# Learned estimates of DFT results (not first-principles results)

crystal & method & remark & ΦBn [eV] \\
\hline
monolayer BiOI on Sn(101) & ML-r²SCAN+rVV10 with HSE06 band edges & this method failed a lab check & -0.4 \\
single-layer Bi2Te3/Ir (111) interface & ML-r²SCAN+rVV10 with HSE06 band edges & this method failed a lab check & -0.6 \\
monolayer BiOBr on RuAl(110) & ML-r²SCAN+rVV10 with HSE06 band edges & this method failed a lab check & -0.4 \\
monolayer TiS3 on ZrSiSe & ML-r²SCAN+rVV10 with HSE06 band edges & this method failed a lab check & 0.4 \\